## rhombohedral Ba$_{2}$Pt$_{6}$ZnP (R$\bar{3}$m, #166)
ML-r2SCAN results
α$_{s}$ (opaque sample): 47.9 %

## orthorhombic YIr$_{2}$AlB (Cmcm, #63)
ML-r2SCAN results
α$_{s}$ (opaque sample): 47.0 %

## monoclinic YZr (C2/m, #12)
ML-r2SCAN results
α$_{s}$ (opaque sample): 40.3 %

## cubic Ca$_{6}$Al$_{2}$O (Fm$\bar{3}$m, #225)
ML-r2SCAN results
α$_{s}$ (opaque sample): 49.7 %